compound, functional, remark, conduction band offset ΔEc (positive if lower in GaN) [eV]
amorphous Ga0.5Si0.5O1.5N0.17–gallium nitride interface, ML-r2SCAN with hybrid band edges, a learned potential made the glass; this method failed a lab check, 1.95